ML estimates for real and hypothetical materials (not simulated directly).

ML-r2SCAN meta-GGA run on K₂Ag₅Zn₃ (P-4m2, tetragonal) finished: plasma frequency = 5.01 eV
ML-r2SCAN meta-GGA run on Ru₆AuTi₂ (P-62m, hexagonal) finished: plasma frequency = 3.67 eV
ML-r2SCAN meta-GGA run on ZnAg₆P₂ (P4/mmm, tetragonal) finished: plasma frequency = 5.08 eV
ML-r2SCAN meta-GGA run on HfZn₂SnRu₉Rh₇ (C2/m, monoclinic) finished: plasma energy ħω_p (r2SCAN) = 3.53 eV